Calculated results with some random noise added

diamond cubic Si (Fd-3m), C on Si's site next to Ge on Si's site
functional: approximate HSE
binding energy for n-type limit, EF = Ec (isolated defects minus complex): -0.07 eV

monoclinic HfO2 (P21/c), F on O's site next to Zr on Hf's site
functional: approximate HSE
(1+/0) thermodynamic transition level below the conduction band edge: 0.07 eV